Surrogate-model predictions

According to ML-hybrid DFT (HSE06), C replacing Hf complexed with S replacing O in ferroelectric orthorhombic hafnia (remark: shallow levels aren't counted) has a transition level ε(+4/+6) measured from the VBM of 1.01 eV.

At the ML-hybrid DFT (HSE06) level, Si on B's site next to interstitial Mn in h-BN (space group P63/mmc) shows a pairing energy ((Si_B–Mn_i)^{0} from Si_B^{0} + Mn_i^{0}, energy cost of separating the pair) of 2.22 eV.